Surrogate-model predictions

surrogate r²SCAN+rVV10 predicts that the cubic YRh₂ (110)/cubic LiBr (110) interface (remark: this method failed a lab check: work of separation) has an interface separation energy of 0.86 J m⁻².